Surrogate-model predictions for possibly hypothetical materials (not simulated directly):

Crystal & Symmetry & System & Theory & Remark & Energy of formation of the defect with the Fermi energy at the gap centre, in the growth limit that favours it [eV] \\
\hline
C16H20Mo6N6O22Zn & P-1 & interstitial Cu & an ML model of the study of a defect (r2SCAN, against HSE06's band edges) & further charges may be stable & 0.8 \\
MgB$_{7}$ (magnesium heptaboride) & Imma & interstitial H atom & an ML model of the study of a defect (r2SCAN, against HSE06's band edges) & further charges may be stable & 1.0 \\